Neural-network predictions for possibly hypothetical materials

When a hexagonal Na3As(10-11)/hexagonal CaP(10-10) junction is calculated with ML-r²SCAN+rVV10, the shortest distance across is 2.73 Å.